| crystal | method | remark | result |
|---|---|---|---|
| In0.4375Ga0.5625Sb–In0.75Al0.25Sb heterointerface, pseudomorphic on Hg0.5625Cd0.4375Te(001) | ML-HSE06 with spin–orbit coupling | this method failed a lab check | valence-band edge of In0.4375Ga0.5625Sb above that of In0.75Al0.25Sb 0.19 eV |
| InP–Hg0.625Cd0.375S0.875Te0.125 heterointerface, pseudomorphic on GaAs(001) | ML-HSE06 with spin–orbit coupling | this method failed a lab check | valence-band edge of InP above that of Hg0.625Cd0.375S0.875Te0.125 0.09 eV |
| In0.5Al0.5P–In0.375Ga0.625P heterointerface, pseudomorphic on GaAs(110) | ML-HSE06 with spin–orbit coupling | this method failed a lab check | valence-band edge of In0.5Al0.5P above that of In0.375Ga0.625P -0.28 eV |
| Cd0.125Mg0.875S–Ge heterointerface, pseudomorphic on Ge(110) | ML-HSE06 with spin–orbit coupling | this method failed a lab check | valence-band edge of Cd0.125Mg0.875S above that of Ge -2.49 eV |
| In0.875Ga0.125As–GaAs0.25Sb0.75 heterointerface, pseudomorphic on InP(001) | ML-HSE06 with spin–orbit coupling | this method failed a lab check | valence-band edge of In0.875Ga0.125As above that of GaAs0.25Sb0.75 -0.51 eV |
| ZnSe0.8125Te0.1875/AlP0.25Sb0.75 on MgS0.5Se0.5(110) | ML-HSE06 with spin–orbit coupling | this method failed a lab check | valence-band edge of ZnSe0.8125Te0.1875 above that of AlP0.25Sb0.75 -1.08 eV |
| In0.6875Ga0.3125As–In0.5Ga0.5As0.875P0.125 heterointerface, pseudomorphic on InP(110) | ML-HSE06 with spin–orbit coupling | this method failed a lab check | valence-band edge of In0.6875Ga0.3125As above that of In0.5Ga0.5As0.875P0.125 0.11 eV |
| Zn0.6875Cd0.3125Se–Hg0.1875Zn0.5625Mg0.25Se heterointerface, pseudomorphic on InP(001) | ML-HSE06 with spin–orbit coupling | this method failed a lab check | valence-band edge of Zn0.6875Cd0.3125Se above that of Hg0.1875Zn0.5625Mg0.25Se 0.06 eV |
| Zn0.375Cd0.625Se–In0.5625Al0.4375As heterointerface, pseudomorphic on InP(001) | ML-HSE06 with spin–orbit coupling | this method failed a lab check | valence-band edge of Zn0.375Cd0.625Se above that of In0.5625Al0.4375As -0.61 eV |
| GaAs0.375P0.25Sb0.375/Si0.09375Ge0.90625 on Ge(110) | ML-HSE06 with spin–orbit coupling | this method failed a lab check | valence-band edge of GaAs0.375P0.25Sb0.375 above that of Si0.09375Ge0.90625 -0.10 eV |
| ZnO–Al0.875Ga0.125N heterointerface, pseudomorphic on GaN(10−10) | ML-HSE06 with spin–orbit coupling | this method failed a lab check | valence-band edge of ZnO above that of Al0.875Ga0.125N 0.58 eV |
| Zn0.125Cd0.875Se–Zn0.1875Cd0.25Mg0.5625S0.4375Se0.1875Te0.375 heterointerface, pseudomorphic on InP(001) | ML-HSE06 with spin–orbit coupling | this method failed a lab check | valence-band edge of Zn0.125Cd0.875Se above that of Zn0.1875Cd0.25Mg0.5625S0.4375Se0.1875Te0.375 -0.11 eV |
| CdS0.25Se0.75–ZnTe heterointerface, pseudomorphic on Si0.25Ge0.75(001) | ML-HSE06 with spin–orbit coupling | this method failed a lab check | valence-band edge of CdS0.25Se0.75 above that of ZnTe -1.06 eV |
| ZnS0.875Se0.125–In0.125Al0.875As heterointerface, pseudomorphic on GaAs0.8125P0.1875(001) | ML-HSE06 with spin–orbit coupling | this method failed a lab check | valence-band edge of ZnS0.875Se0.125 above that of In0.125Al0.875As -1.01 eV |
| In0.25Ga0.75As0.3125Sb0.6875–InP heterointerface, pseudomorphic on InP(110) | ML-HSE06 with spin–orbit coupling | this method failed a lab check | valence-band edge of In0.25Ga0.75As0.3125Sb0.6875 above that of InP 1.15 eV |
| In0.25Al0.75As–GaAs0.375Sb0.625 heterointerface, pseudomorphic on InP(110) | ML-HSE06 with spin–orbit coupling | this method failed a lab check | valence-band edge of In0.25Al0.75As above that of GaAs0.375Sb0.625 -0.88 eV |
| InP0.6875Sb0.3125–ZnTe heterointerface, pseudomorphic on GaSb(001) | ML-HSE06 with spin–orbit coupling | this method failed a lab check | valence-band edge of InP0.6875Sb0.3125 above that of ZnTe 0.22 eV |
| In0.375Ga0.625As0.8125Sb0.1875/In0.4375Al0.1875Ga0.375As0.6875Sb0.3125 on In0.5625Ga0.4375As(001) | ML-HSE06 with spin–orbit coupling | this method failed a lab check | valence-band edge of In0.375Ga0.625As0.8125Sb0.1875 above that of In0.4375Al0.1875Ga0.375As0.6875Sb0.3125 -0.06 eV |
| Al0.5Ga0.5As/ZnS0.875Se0.125 on ZnS0.3125Se0.6875(001) | ML-HSE06 with spin–orbit coupling | this method failed a lab check | valence-band edge of Al0.5Ga0.5As above that of ZnS0.875Se0.125 1.23 eV |
| In0.0625Al0.1875Ga0.75As/InP on GaAs(001) | ML-HSE06 with spin–orbit coupling | this method failed a lab check | valence-band edge of In0.0625Al0.1875Ga0.75As above that of InP 0.22 eV |
| In0.1875Ga0.8125As–Al0.0625Ga0.9375P heterointerface, pseudomorphic on AlAs0.0625P0.9375(001) | ML-HSE06 with spin–orbit coupling | this method failed a lab check | valence-band edge of In0.1875Ga0.8125As above that of Al0.0625Ga0.9375P 0.77 eV |
| Al0.375Ga0.625N/CdO on Al0.375Ga0.625N(0001) | ML-HSE06 with spin–orbit coupling | this method failed a lab check | valence-band edge of Al0.375Ga0.625N above that of CdO -0.71 eV |
| In0.875Ga0.125As–In0.0625Al0.9375As heterointerface, pseudomorphic on InAs(001) | ML-HSE06 with spin–orbit coupling | this method failed a lab check | valence-band edge of In0.875Ga0.125As above that of In0.0625Al0.9375As 0.19 eV |
| GaAs0.9375Sb0.0625/GaAs0.125P0.625Sb0.25 on Si0.75Ge0.25(001) | ML-HSE06 with spin–orbit coupling | this method failed a lab check | valence-band edge of GaAs0.9375Sb0.0625 above that of GaAs0.125P0.625Sb0.25 0.02 eV |
| In0.1875Al0.5Ga0.3125Sb/Zn0.1875Cd0.8125Se0.25Te0.75 on InP(001) | ML-HSE06 with spin–orbit coupling | this method failed a lab check | valence-band edge of In0.1875Al0.5Ga0.3125Sb above that of Zn0.1875Cd0.8125Se0.25Te0.75 0.69 eV |
| Al0.9375Ga0.0625As–Al0.5625Ga0.4375P heterointerface, pseudomorphic on GaP(001) | ML-HSE06 with spin–orbit coupling | this method failed a lab check | valence-band edge of Al0.9375Ga0.0625As above that of Al0.5625Ga0.4375P 0.49 eV |
| In0.75Al0.125Ga0.125P–Hg0.125Mg0.875S heterointerface, pseudomorphic on GaAs(001) | ML-HSE06 with spin–orbit coupling | this method failed a lab check | valence-band edge of In0.75Al0.125Ga0.125P above that of Hg0.125Mg0.875S 1.59 eV |
| GaAs0.3125P0.6875–Al0.9375Ga0.0625As0.9375Sb0.0625 heterointerface, pseudomorphic on GaAs(001) | ML-HSE06 with spin–orbit coupling | this method failed a lab check | valence-band edge of GaAs0.3125P0.6875 above that of Al0.9375Ga0.0625As0.9375Sb0.0625 0.19 eV |
| Cd0.3125Mg0.6875S0.625Te0.375/In0.625Al0.375As on InP(001) | ML-HSE06 with spin–orbit coupling | this method failed a lab check | valence-band edge of Cd0.3125Mg0.6875S0.625Te0.375 above that of In0.625Al0.375As -0.58 eV |
| Si0.0625Ge0.9375–Si0.5Ge0.5 heterointerface, pseudomorphic on Ge(110) | ML-HSE06 with spin–orbit coupling | this method failed a lab check | valence-band edge of Si0.0625Ge0.9375 above that of Si0.5Ge0.5 0.28 eV |
| In0.4375Al0.5625As0.75Sb0.25–In0.375Al0.3125Ga0.3125As heterointerface, pseudomorphic on GaSb(001) | ML-HSE06 with spin–orbit coupling | this method failed a lab check | valence-band edge of In0.4375Al0.5625As0.75Sb0.25 above that of In0.375Al0.3125Ga0.3125As -0.02 eV |
| In0.3125Ga0.6875As0.875Sb0.125–Zn0.5625Cd0.3125Mg0.125Se heterointerface, pseudomorphic on In0.875Al0.125P(110) | ML-HSE06 with spin–orbit coupling | this method failed a lab check | valence-band edge of In0.3125Ga0.6875As0.875Sb0.125 above that of Zn0.5625Cd0.3125Mg0.125Se 1.21 eV |